Surrogate-model predictions

Crystal  Symmetry  Case  Functional  Remark  Result
ordered Hf<sub>0.5</sub>Zr<sub>0.5</sub>O<sub>2</sub>  Pc  Hf-N pair (Hf<sub>i</sub>–N<sub>O</sub>), an ordered alloy  ML-estimated HSE06  shallow levels aren't counted  transition level above valence band (+1/-1) 4.72 eV
HfO<sub>2</sub>  Pca2<sub>1</sub>  Re-Cd pair (Re<sub>Hf</sub>–Cd<sub>Hf</sub>)  ML-estimated HSE06  shallow levels aren't counted  transition level above valence band (-5/-6) 5.78 eV